Estimates, from a fitted model

Columns: ML-estimated fundamental band gap [eV]; ML-estimated heat conductivity [W/(m K)]; ML-estimated formation enthalpy [eV per atom]
Cs2RbTlCl6: 3.34 0.59 -1.8
Cs2Cd0.04Hg2.96Se4: 2.09 0.317 -0.72
Mg6BN5: 3.05 7.6 -1.0
CdBiSe2Cl: 1.53 0.62 -0.68
Nd1.85La0.15Zr2O7: 4.87 1.77 -3.8
Be0.19Zn0.81O: 3.85 13.3 -2.0
Rb2S0.99O0.01: 2.51 1.62 -1.3
MnFe2Bi2O8: 1.77 1.86 -1.6
Na5AuS12: 1.99 1.13 -0.62
OsSSe: 1.53 13.0 -0.46
Fe2Se2O7: 2.45 3.40 -1.2
CdIn2Se3.2Te0.8: 1.54 1.35 -0.62
PrIn0.99Co0.01O3 [Pnma]: 3.64 3.53 -2.8
SiAs1.2Pd0.8: 0.82 9.9 -0.33
Bi0.6Ho0.4CsOTe: 1.41 0.65 -1.6
NdBa4Bi3O10: 2.97 0.84 -2.4
RbY2Ag3Te5: 1.29 0.65 -1.0
NaBi3S5: 0.92 0.75 -0.52
La0.25Sm0.75AuS3: 1.58 0.95 -1.2
HgCd0.05Zn0.95Te2: 0.69 1.04 -0.35
RbMn0.98Zn0.02P: 1.10 4.30 -0.60
Ta2SiS4: 1.05 3.52 -1.1
Na1.25Li0.75Hg3Ge2S8: 2.63 0.64 -0.60
Zr0.95Hf0.05S2: 1.79 6.7 -1.8